# Values estimated by a neural network for known or invented materials (not first-principles results)

crystal	theory	remark	Young's modulus [GPa]
Si₀.₅₉Zn₀.₂₂K₀.₁₉O₁.₄₉₅ glass	ML-r2SCAN+rVV10	a learned potential made the glass	47
Si₀.₄₈La₀.₂₅Al₀.₁₆P₀.₁₁O₁.₈₅ glass	ML-r2SCAN+rVV10	a learned potential made the glass	70
Zr₀.₃₈Ga₀.₃₅Te₀.₁₉S₀.₀₈ glass	ML-r2SCAN+rVV10	a learned potential made the glass	79
amorphous Fe41Hf25Ni34	ML-r²SCAN	a learned potential made the glass; the modulus is about 15% above a fully relaxed glass's	122